1. melt-quenched amorphous Ge7Se42Te51: ML-r2SCAN+rVV10 (remark: a learned potential made the glass) Young's modulus 16.8 GPa
2. amorphous Al82B18 oxynitride with 40% N: ML-r2SCAN+rVV10 (remark: a learned potential made the glass) Young's modulus 178 GPa
3. melt-quenched amorphous Ge0.7Ta0.3O2.15: ML-r2SCAN+rVV10 (remark: a learned potential made the glass) Young's modulus 62 GPa
4. amorphous As49Zr4Te47: ML-r2SCAN+rVV10 (remark: a learned potential made the glass) Young's modulus 21.3 GPa
5. a-Ni37Ta23W40: ML-DFT (r2SCAN) (remark: a learned potential made the glass; the modulus is about 15% above a fully relaxed glass's) Young's modulus 181 GPa
6. amorphous Nb74Al19Ba7 oxide: ML-r2SCAN+rVV10 (remark: a learned potential made the glass) Young's modulus 70 GPa
7. melt-quenched amorphous SiTiOxNy (Si:Ti = 66:34, O:N = 69:31): ML-r2SCAN+rVV10 (remark: a learned potential made the glass) Young's modulus 118 GPa
8. a-B9Mo60Sb14Ti17: ML-DFT (r2SCAN) (remark: a learned potential made the glass; the modulus is about 15% above a fully relaxed glass's) Young's modulus 142 GPa